| crystal | space group | system | functional | remark | result |
|---|---|---|---|---|---|
| Al₅P₃Se₃ | No. 2 | - | an ML model of an optimally tuned hybrid with spin-orbit coupling | - | predicted electronic band gap 2.63 eV |
| YTl15Cl48 | Cm | (22-1) surface | ML-r2SCAN+rVV10 | - | surface energy 0.17 J/m^2 |
| Na2LiAlAsP4 | P-1 | - | ML-r²SCAN | - | high-frequency dielectric constant ε_∞ (r2SCAN) 6.96 |
| junction between β-Al₁.₅In₀.₂₅Ga₀.₂₅O₃ and β-AlIn₀.₅Ga₀.₅O₃, (010) orientation, at the in-plane lattice constant of β-Ga₂O₃ | - | - | an ML model of a dielectric-dependent hybrid with spin–orbit coupling | this method failed a lab check | conduction band offset of β-AlIn₀.₅Ga₀.₅O₃ with respect to β-Al₁.₅In₀.₂₅Ga₀.₂₅O₃ -0.94 eV |
| Ba₆Mg₂CrTaMo₂O₁₈ | No. 71 | - | ML-r2SCAN+U | - | shear modulus μ 90 GPa |
| Sc6Hg2N3H4 | R-3m | - | ML-r²SCAN | - | formation enthalpy -1.23 eV/atom |
| Al₅O₃N₃ | No. 25 | - | ML-r²SCAN | - | CBM effective mass 0.42 m_e |
| β-Al1.25In0.5Ga0.25O3/β-Al0.75Ga1.25O3 on β-AlGaO3(−201) | - | - | an ML model of a dielectric-dependent hybrid with spin–orbit coupling | this method failed a lab check | valence band offset of β-Al₁.₂₅In₀.₅Ga₀.₂₅O₃ with respect to β-Al₀.₇₅Ga₁.₂₅O₃ 0.32 eV |
| HfZrSc2Co2O10 | Cc | - | ML-r2SCAN+U | - | effective hole mass 6.3 m_e |
| ZnB₂Se₄ | No. 82 | V_{B} | ML-DD-RSH-CAM | further charges may be stable | acceptor ionization energy (0/-1) 0.89 eV |
| CeRh₆Al₆ | No. 71 | (010) slab | ML-RPBE | - | RPBE-calculated hydrogen adsorption energy ΔE_H* -0.48 eV |
| VWMo₂ | No. 225 | - | ML-PBEsol with spin–orbit coupling | - | ρ(300 K) 4.9 uOhm cm |
| tetragonal strontium orthotitanate (001) covered by cubic zinc aluminate (110) | - | - | ML-r2SCAN+rVV10 | this method failed a lab check | work of separation (WoS) 1.25 J/m^2 |
| RbSbTeO₆ | No. 74 | V_{O}×, O-rich | ML-HSE | - | defect formation enthalpy ΔH_f 2.40 eV |
| HfTa₈C₃O₂₈ | No. 1 | - | ML-r²SCAN | - | effective hole mass 7.7 m_e |
| InTiF₅ | No. 71 | - | ML-r2SCAN+U+rVV10 and HSE06 | - | static k value 23.1 |
| BeAlB₄ | No. 191 | - | ML-r²SCAN | - | predicted electronic band gap 0.00 eV |
| junction between Ca₀.₅Pb₀.₅GeO₃ and CaHf₀.₂₅Sn₀.₇₅O₃, (001) orientation, at the in-plane lattice constant of AgTaO₃ | - | - | an ML model of a dielectric-dependent hybrid with spin–orbit coupling | this method failed a lab check | conduction band offset of CaHf₀.₂₅Sn₀.₇₅O₃ with respect to Ca₀.₅Pb₀.₅GeO₃ 2.68 eV |
| Ca₅Ge₃ contact to SiGe (110) | - | - | ML-r²SCAN | - | specific interface energy γ_i 0.40 J/m^2 |
| junction between calcium hafnate and CaZr₀.₇₅Sn₀.₂₅O₃, (001) orientation, at the in-plane lattice constant of NdScO₃ | - | - | an ML model of a dielectric-dependent hybrid with spin–orbit coupling | this method failed a lab check | valence band offset of CaHfO₃ with respect to CaZr₀.₇₅Sn₀.₂₅O₃ 0.13 eV |
| a-Ga₂₄.₇Mg₆.₆Sn₅.₃Zn₄.₅O₅₈.₈ | - | - | ML-r2SCAN+rVV10 | a learned potential made the glass | ρ 5.24 g/cm3 |
| Ca2Sb2O7 | Fd-3m | (211) surface | ML-r²SCAN | - | IP 5.45 eV |
| amorphous tungsten-silicon-oxygen (50 at.% W, 43 at.% Si and 7 at.% O, ρ = 2.719 g/cm³) | - | - | ML-r²SCAN | a learned potential made the glass | static dielectric constant 17.9 |
| a-Ta₀.₉Pr₀.₁O₂.₄/indium phosphide insulator-semiconductor interface | - | - | ML-r2SCAN with hybrid band edges | a learned potential made the glass; this method failed a lab check; 4f levels left out | conduction band offset of Ta₀.₉Pr₀.₁O₂.₄ with respect to InP 1.93 eV |